# A fitted model's guesses for possibly hypothetical materials

[ML-r²SCAN+rVV10 shifted to the HSE06 gap] PtGeS3 (C2/m): birefringence at long wavelengths = 0.30
[ML-r2SCAN] Dy8GaAs3S4 (R-3m): elastic constant (C12) = 40 GPa
[ML-r²SCAN+rVV10] a-Hf-P-O (cation ratio Hf:P = 74:26) (remark: a learned potential made the glass): mean bond length = 2.001 Å
[ML-r²SCAN+rVV10] RbPt2IrS6 (C2/m): net moment = 0.000 μB/atom
[ML-r2SCAN] Co7B3OsRu (P6/mmm): spin polarisation of current = 38 %
[ML-r2SCAN] BaNi2Ge2 (I4/mmm): interband ε2 (1.25 eV) = 15.0
[ML-r²SCAN+U] Hf3PtO8 (C2/c): estimated least direct gap = 2.65 eV
[ML-r2SCAN] Sr5Au4In (P4/mmm): Poisson ratio = 0.294